Values estimated by a neural network for materials that may not exist (not first-principles results).

[ML-r2SCAN] AlGaAg2Ge2S8 (Pmmn): hole effective mass = 1.94 m0
[ML-r2SCAN] Na3H2At (I4/mmm): hole effective mass = 1.55 m0